Predictions of a model fitted to DFT for possibly hypothetical materials.

ML-DFT (r2SCAN) run on BaNH in Pnma (remark: without LO-TO splitting) finished: maximum zone-center phonon frequency (no LO-TO splitting) = 3135 cm^-1
ML-r2SCAN+U run on AlNbNi₂O₆ in #10 (remark: without LO-TO splitting) finished: maximum zone-center phonon frequency (no LO-TO splitting) = 804 cm^-1
ML-r2SCAN+U run on V₂AlAg₃O₈ in #15 (remark: without LO-TO splitting) finished: maximum zone-center phonon frequency (no LO-TO splitting) = 910 cm^-1
ML-DFT (r2SCAN) run on In₃As₅O₁₂ in #217 (remark: without LO-TO splitting) finished: maximum zone-center phonon frequency (no LO-TO splitting) = 801 cm^-1
ML-r2SCAN+rVV10 run on C₉H₁₂N₄O₄S in #2 (remark: without LO-TO splitting) finished: maximum zone-center phonon frequency (no LO-TO splitting) = 3349 cm^-1
ML-r2SCAN+rVV10 run on Al₃Bi₂Te₈Mo in #162 (remark: without LO-TO splitting) finished: maximum zone-center phonon frequency (no LO-TO splitting) = 404 cm^-1
ML-r2SCAN+rVV10 run on OsTlSe₂ in #115 (remark: without LO-TO splitting) finished: maximum zone-center phonon frequency (no LO-TO splitting) = 252 cm^-1
ML-PBE0 run on Cs3Sr2TaO6 in Fddd (remark: without LO-TO splitting) finished: maximum zone-center phonon frequency (no LO-TO splitting) = 660 cm^-1
ML-r2SCAN+rVV10 run on Rb3AlAs2 in Ibam (remark: without LO-TO splitting) finished: maximum zone-center phonon frequency (no LO-TO splitting) = 325 cm^-1
ML-DFT (r2SCAN) run on FTmSe₂ in #12 (remark: without LO-TO splitting) finished: maximum zone-center phonon frequency (no LO-TO splitting) = 354 cm^-1
ML-r2SCAN0 run on V₃DyBa₂O₁₁ in #14 (remark: without LO-TO splitting) finished: maximum zone-center phonon frequency (no LO-TO splitting) = 994 cm^-1
ML-DFT (r2SCAN) run on Hf3Zr5O15 in Fmm2 (remark: without LO-TO splitting) finished: maximum zone-center phonon frequency (no LO-TO splitting) = 751 cm^-1
ML-r2SCANh run on Mg4HfTi3N8 in P3m1 (remark: without LO-TO splitting) finished: maximum zone-center phonon frequency (no LO-TO splitting) = 752 cm^-1
ML-r2SCAN+U+rVV10 run on Ti₂LiCl₆ in #12 (remark: without LO-TO splitting) finished: maximum zone-center phonon frequency (no LO-TO splitting) = 343 cm^-1
ML-PBE0 run on Cd₃Sr₃Ra₂O₈ in #139 (remark: without LO-TO splitting) finished: maximum zone-center phonon frequency (no LO-TO splitting) = 534 cm^-1
ML-DFT (r2SCAN) run on PaGdO₄ in #13 (remark: without LO-TO splitting) finished: maximum zone-center phonon frequency (no LO-TO splitting) = 664 cm^-1
ML-DFT (r2SCAN) run on Sr2HgZrS5 in Cmc21 (remark: without LO-TO splitting) finished: maximum zone-center phonon frequency (no LO-TO splitting) = 357 cm^-1
ML-DFT (r2SCAN) run on Sn₅O₂₅P₆ in #148 (remark: without LO-TO splitting) finished: maximum zone-center phonon frequency (no LO-TO splitting) = 1237 cm^-1
ML-DFT (r2SCAN) run on Sr2Ge in Pnma (remark: without LO-TO splitting) finished: maximum zone-center phonon frequency (no LO-TO splitting) = 162 cm^-1
ML-r2SCAN+rVV10 run on NbSr₃As₃O in #62 (remark: without LO-TO splitting) finished: maximum zone-center phonon frequency (no LO-TO splitting) = 690 cm^-1
ML-r2SCAN+rVV10 run on Ag2U3S8 in C2/m (remark: without LO-TO splitting) finished: maximum zone-center phonon frequency (no LO-TO splitting) = 341 cm^-1
ML-r2SCAN+rVV10 run on Hf₅Ge₈F₄₀ in #113 (remark: without LO-TO splitting) finished: maximum zone-center phonon frequency (no LO-TO splitting) = 712 cm^-1
ML-r2SCAN+rVV10 run on VRa₃S₂ in #71 (remark: without LO-TO splitting) finished: maximum zone-center phonon frequency (no LO-TO splitting) = 245 cm^-1
ML-DFT (r2SCAN) run on Zn₄Ba₂K₆O₉ in #2 (remark: without LO-TO splitting) finished: maximum zone-center phonon frequency (no LO-TO splitting) = 576 cm^-1